# Properties predicted by machine learning for possibly hypothetical materials

* Fd-3m LaRu2(100) on P41212 SiO2(001): ML-r²SCAN+rVV10 with HSE06 band edges (remark: this method failed a lab check) Φ_Bn 2.44 eV
* BeInAl2AsSe3S (#1): ML-r2SCAN estimated E_g 2.47 eV
* Ta3Ga2Si (#82): ML-r2SCAN room-temperature resistivity 64 μΩ·cm
* C7H4N2O2 (P212121), interstitial Li: ML-r²SCAN with HSE06 band edges (remark: further charges may be stable) transition level ε(+/0) measured from the VBM 2.31 eV
* RuIrGa2 (Fm-3m): ML-r2SCAN Drude plasma energy ħΩ_p 6.68 eV
* Hf2Ni–Ga2AsSb(001) interface: ML-r²SCAN with HSE06 band edges (remark: this method failed a lab check) Φ_Bn 0.06 eV
* Ce2ZrSe5 (#62): ML-HSE06+D3 estimated E_g 1.56 eV
* YOF(0001)/ZnAs2(100) junction: ML-r²SCAN+rVV10 with HSE06 band edges valence band offset ΔE_v (positive if lower in ZnAs2) -3.55 eV
* amorphous As31Si8S42Se19: ML-r²SCAN+D3 (remark: a learned potential made the glass) form. energy -0.17 eV/atom
* Sr2Cd3Zn4Ga (#115): ML-r2SCAN estimated E_g 0.00 eV
* fluorite-structured PbF2(110)/Rh(001) interface: ML-r²SCAN+rVV10 with HSE06 band edges Φ_Bn 2.70 eV
* NiB–AlGaN2(0001) interface: ML-r2SCAN interface energy E_int 1.33 J/m2
* Ca(111) on MgWO4(010) (wolframite structure): ML-r²SCAN+rVV10 (remark: this method failed a lab check) interface separation energy 1.39 J/m2
* Ta4N3 (P42/ncm), (100) surface: ML-r²SCAN+rVV10 γ_surf 2.55 J/m2
* BaPt5Ga2 (#71): ML-r2SCAN shear modulus of elasticity 52 GPa
* HfCo–InGaAs2(001) interface: ML-r2SCAN interface energy E_int 0.52 J/m2
* RbCuGeSe5 (#11): an ML model of an optimally tuned hybrid with spin-orbit coupling estimated E_g 2.03 eV
* Nb10Sn6S (#162): ML-r2SCAN estimated E_g 0.00 eV
* amorphous (HfO2)0.87(Ga2O3)0.13: ML-r2SCAN (remark: a learned potential made the glass) static relative permittivity ε_r 17.4
* Li2Ca2Cu4SiS7 (#186): ML-r2SCAN estimated E_g 1.93 eV
* barium aluminum niobate (Ba2AlNbO6) (#194): ML-r2SCAN CBM effective mass 1.25 m₀
* Zr4Sc2Mn3Al3BiAu2 (#25): ML-r²SCAN+rVV10 Drude plasma energy ħΩ_p 2.06 eV
* PbYInCl6 (#163): ML-r²SCAN+rVV10 heat of formation -1.87 eV/atom
* Gd3TaO4Cl4 (Amm2): ML-HSE06 estimated E_g 2.23 eV